# Predictions of a model fitted to DFT

When ML WSe2 supported on Sb(01-12) is calculated with ML-r²SCAN+rVV10 with HSE06 band edges (remark: this method failed a lab check), the φBn is 0.8 eV.